Task: estimate the ML-r²SCAN result for amorphous Al-Si-La-O (cation ratio Al:Si:La = 62:28:10) (remark: a learned potential made the glass).
Answer: ε(0) 8.7

Task: estimate the ML-r²SCAN result for TiMoSi<sub>2</sub> (titanium molybdenum silicide) [Pbam, No. 55].
Answer: predicted band-gap energy 0.00 eV

Task: estimate the ML-r²SCAN+rVV10 result for amorphous Si-Ba-B-O (cation ratio Si:Ba:B = 70:24:6) (remark: a learned potential made the glass).
Answer: ρ 3.22 g/cm3

Task: estimate the ML-r²SCAN+rVV10 result for KN<sub>2</sub> (potassium nitride) [Pna2<sub>1</sub>, No. 33].
Answer: G-modulus 11.2 GPa

Q: What does ML-PBEsol with spin–orbit coupling give for Sb<sub>2</sub>V [Cmcm, No. 63]?
A: The intrinsic resistivity at 300 K is 77 μΩ-cm.

Task: estimate the ML-r²SCAN+rVV10 result for an Au(001)/V-terminated 211 MAX-type V<sub>2</sub>AlC(0001) stack (remark: this method failed a lab check).
Answer: ideal work of separation (W<sub>sep</sub>) 4.33 J m⁻²

Q: What does ML-r²SCAN+rVV10 give for a (3 0 -1) slab of Mg<sub>2</sub>CdZn<sub>2</sub>O<sub>5</sub> (magnesium cadmium zinc oxide) [C2, No. 5]?
A: The surface energy per unit area is 1.38 J m⁻².

Q: What does ML-r²SCAN+rVV10 give for amorphous Ti-Sr-Zr-O (cation ratio Ti:Sr:Zr = 45:36:19) (remark: a learned potential made the glass)?
A: The formation energy per atom (E<sub>form</sub>) is -3.44 eV atom⁻¹.

Task: estimate the ML-r²SCAN+rVV10 result for the As(0001)–ML Bi<sub>2</sub>Se<sub>3</sub> interface.
Answer: work of separation without relaxation 0.28 J m⁻²

Task: estimate the ML-r²SCAN+U+rVV10 result for AgFe<sub>2</sub>Cl<sub>8</sub> (silver iron chloride) [C2/m, No. 12].
Answer: electron effective mass m* 9.3 mₑ

Q: What does ML-r²SCAN give for AcF<sub>15</sub>K<sub>2</sub>Pd<sub>2</sub>Rb<sub>4</sub> [P-1, No. 2]?
A: The m<sub>h</sub> is 35 mₑ.

Task: estimate the ML-r²SCAN result for V<sub>2</sub>AuScO<sub>4</sub> (vanadium gold scandium oxide) [P-3m1, No. 164].
Answer: bulk modulus 175 GPa